Machine-learning estimates, not calculations

With ML-predicted r²SCAN+rVV10, we obtain for fcc silver(100)/WC-type zirconium monotelluride (10-10) an interface separation energy of 1 J/m^2. Calculations on hexagonal La10Si8O3(10-10)/monoclinic molybdenum dioxide (010) with ML-predicted r²SCAN+rVV10 yield an interface separation energy of 1.82 J/m^2. Calculations on orthorhombic barium bromide (100)/rhombohedral indium monoselenide (0001) with ML-predicted r²SCAN+rVV10 yield an interface separation energy of 0.19 J/m^2. With ML-predicted r²SCAN+rVV10, we obtain for rhombohedral sodium nitrate (10-14)/rhombohedral RbLuO2(10-14) an interface separation energy of 0.64 J/m^2. With ML-predicted r²SCAN+rVV10, we obtain for tetragonal Mo3B2(100)/cubic strontium sulfide (100) (remark: this method failed a lab check: work of separation) an interface separation energy of 1.62 J/m^2. Calculations on cubic YPt3(100)/hexagonal InGaO3(11-20) with ML-predicted r²SCAN+rVV10 (remark: this method failed a lab check: work of separation) yield an interface separation energy of 3.21 J/m^2. Calculations on L12 VRh3(100)/cubic zirconia(110) with ML-predicted r²SCAN+rVV10 (remark: this method failed a lab check: work of separation) yield an interface separation energy of 2.32 J/m^2. With ML-predicted r²SCAN+rVV10, we obtain for hexagonal cobalt(0001)/tetragonal tantalum tetratelluride (100) an interface separation energy of 1.27 J/m^2. With ML-predicted r²SCAN+rVV10, we obtain for cubic niobium-tin(110)/cubic iridium(100) an interface separation energy of 5.94 J/m^2. Calculations on β-W(110)/hexagonal pentatitanium trisilicide (10-10) with ML-predicted r²SCAN+rVV10 yield an interface separation energy of 5.49 J/m^2. Calculations on magnesium(0001) on a calcium oxide (001) (rock salt type) substrate with ML-predicted r²SCAN+rVV10 (remark: this method failed a lab check: a work of adhesion's change between two substrates) yield a work of interfacial separation per unit area of 0.47 J/m^2. With ML-predicted r²SCAN+rVV10, we obtain for monoclinic Pt3Si(110)/C40 niobium digermanide (10-10) an interface separation energy of 3.21 J/m^2. Calculations on P3112 V6C5(0001) on Pm-3m YbHg(110) with ML-predicted r²SCAN+rVV10 yield an interface separation energy of 2.6 J/m^2. Calculations on rhenium(0001) on a tantalum nitride (10−10) (tungsten carbide structure) substrate with ML-predicted r²SCAN+rVV10 (remark: this method has passed no lab check, and failed one on pairs that react) yield a work of interfacial separation per unit area of 3.15 J/m^2. With ML-predicted r²SCAN+rVV10, we obtain for tetragonal Ga2AsP(100) [zincblende (110)]/monoclinic Sb2AsS2(20-1) an interface separation energy of 0.41 J/m^2. Calculations on cubic Cu3Au(111)/rhombohedral MgB9N(0001) with ML-predicted r²SCAN+rVV10 (remark: this method failed a lab check: work of separation) yield an interface separation energy of 3.05 J/m^2. Calculations on tetragonal nickel fluoride (100)/cubic strontium zirconate (100) with ML-predicted r²SCAN+rVV10 yield an interface separation energy of 1.12 J/m^2. With ML-predicted r²SCAN+rVV10, we obtain for hexagonal titanium monoselenide (10-10)/titanium disilicide (010) [Cmcm] an interface separation energy of 3.28 J/m^2. With ML-predicted r²SCAN+rVV10, we obtain for hexagonal magnesium(10-11)/fcc palladium(111) an interface separation energy of 3.64 J/m^2. Calculations on Fm-3m Co2MnSi(111) on I41md NbAs(103) with ML-predicted r²SCAN+rVV10 yield an interface separation energy of 3.28 J/m^2. With ML-predicted r²SCAN+rVV10, we obtain for P-3m1 PtSe2(0001) on I4/mcm Hf2Ge(101) an interface separation energy of 1.54 J/m^2. Calculations on C15 LuIr2(111)/bcc cesium(111) with ML-predicted r²SCAN+rVV10 yield an interface separation energy of 1.14 J/m^2. With ML-predicted r²SCAN+rVV10, we obtain for Fd-3m Ti2C(100) on Pm-3m Cu3Au(100) an interface separation energy of 3.23 J/m^2. Calculations on cubic holmium monotelluride (100)/hexagonal chromium antimonide (10-10) with ML-predicted r²SCAN+rVV10 yield an interface separation energy of 0.92 J/m^2. With ML-predicted r²SCAN+rVV10, we obtain for P63/mmc Tc(0001) on C2/m ZnV2O6(001) (remark: this method failed a lab check: work of separation) an interface separation energy of 1.78 J/m^2. Calculations on CsCl-type TbZn(100)/cubic Ba3SnO(110) with ML-predicted r²SCAN+rVV10 yield an interface separation energy of 1.2 J/m^2. With ML-predicted r²SCAN+rVV10, we obtain for W(110) on B-ended MoB2(0001) (rhombohedral MoB2 structure) (remark: this method has passed no lab check, and failed one on pairs that react) a work of interfacial separation per unit area of 5.23 J/m^2. Calculations on tetragonal iron platinum (001)/defect chalcopyrite zinc aluminum telluride (100) with ML-predicted r²SCAN+rVV10 (remark: this method failed a lab check: work of separation) yield an interface separation energy of 1.66 J/m^2. Calculations on tetragonal Pd4Se(001)/cubic iridium(100) with ML-predicted r²SCAN+rVV10 yield an interface separation energy of 4.71 J/m^2. Calculations on tetragonal dihafnium silicide (101)/orthorhombic iridium monosilicide (011) with ML-predicted r²SCAN+rVV10 yield an interface separation energy of 3.79 J/m^2. Calculations on cubic argon(100)/cubic barium fluoride (111) with ML-predicted r²SCAN+rVV10 yield an interface separation energy of 0.1 J/m^2. Calculations on tetragonal pentaniobium trisilicide (101)/cubic PdCu3(110) with ML-predicted r²SCAN+rVV10 yield an interface separation energy of 3.87 J/m^2.